Machine-learning estimates, not calculations

compound; symmetry; case; method; migration barrier [eV]
zinc blende boron monoarsenide; #216; niobium hopping between interstitial positions, q=0; ML-predicted r²SCAN; 2.79
4H-carborundum; #186; diffusion of silicon-site molybdenum via silicon vacancies, q=-2; estimated r²SCAN; 3.76
bixbyite indium sesquioxide; #206; tungsten hopping between interstitial positions, q=+2; ML-estimated r²SCAN; 1.88
HfSiO4; I41/amd; vanadium migration by the interstitial mechanism, zircon-type, charge 0; ML-estimated r²SCAN; 0.84
tetragonal zirconium oxide; #137; diffusion of zirconium-site strontium via zirconium vacancies, q=-6; ML-predicted r²SCAN; 3.16
zinc blende cadmium(II) telluride; #216; copper hopping between interstitial positions, q=+2; ML-estimated HSE06; 0.52
β-trisilicon tetranitride; #176; hafnium hopping between interstitial positions, q=+1; surrogate r²SCAN; 0.94
wurtzite zinc(II) oxide; #186; bismuth hopping between interstitial positions, q=+3; surrogate HSE06; 1.25
MgO; Fm-3m; Ag migration by the interstitial mechanism, rock-salt, charge 0; ML-estimated HSE06; 0.28
rhombohedral yttrium oxide fluoride; #166; silicon hopping between interstitial positions, q=0; surrogate r²SCAN; 1.46
zinc blende gallium(III) arsenide; #216; diffusion of gallium-site iron via gallium vacancies, q=+2; ML-r²SCAN; 2.42
θ-aluminium oxide; #12; cobalt hopping between interstitial positions, q=+2; ML-estimated r²SCAN; 0.47
anatase titania; #141; platinum hopping between interstitial positions, q=0; ML-HSE06; 1.25
wurtzite beryllia; #186; phosphorus hopping between interstitial positions, q=+1; ML-predicted r²SCAN; 1.62
zinc blende ZnS; #216; diffusion of sulfur-site gallium via sulfur vacancies, q=+1; estimated r²SCAN; 2.07
fluorite-type nickel disilicide; #225; diffusion of nickel-site sodium via nickel vacancies; ML-r²SCAN; 3.47
ordered zinc blende In0.5Ga0.5As; #115; chromium hopping between interstitial positions, q=+3; ML-r²SCAN; 1.04
tetragonal stannous oxide; #129; manganese hopping between interstitial positions, q=+1; ML-r²SCAN; 0.69
diamond-cubic germanium; #227; fluorine hopping between interstitial positions, q=+1; estimated r²SCAN; 1.15
orthorhombic disilicon dinitride oxide; #36; rhenium hopping between interstitial positions, q=+1; ML-estimated r²SCAN; 0.84
AlAs; F-43m; Si migration by the vacancy mechanism, zinc-blende, on As's site, paired with a vacancy of As, charge +2; estimated r²SCAN; 2.58
bixbyite yttrium(III) oxide; #206; argon hopping between interstitial positions, q=0; surrogate HSE06; 0.98
fluorite-type calcium difluoride; #225; tantalum hopping between interstitial positions, q=+1; estimated HSE06; 1.82
WS2; P63/mmc; Li migration by the interstitial mechanism, bulk 2H, charge +1; ML-r²SCAN; 0.65
garnet Y3Al5O12; #230; vanadium hopping between interstitial positions, q=+2; surrogate r²SCAN; 1.13
wurtzite aluminium nitride; #186; argon hopping between interstitial positions, q=0; surrogate HSE06; 0.82
polar orthorhombic hafnium dioxide; #29; nitrogen hopping between interstitial positions, q=-3; surrogate r²SCAN; 1.29
rock salt tantalum monocarbide; #225; diffusion of tantalum-site magnesium via tantalum vacancies; estimated r²SCAN; 4.65
β-gallia; #12; diffusion of gallium-site sodium via gallium vacancies, q=-5; ML-predicted r²SCAN; 1.97
zinc blende ZnSe; #216; arsenic hopping between interstitial positions, q=+2; estimated HSE06; 0.72
GaN; P63mc; Au migration by the interstitial mechanism, wurtzite, charge -1; surrogate HSE06; 0.9
Ag; Fm-3m; Re migration by the vacancy mechanism, fcc, on Ag's site, paired with a vacancy of Ag; ML-estimated r²SCAN; 1.05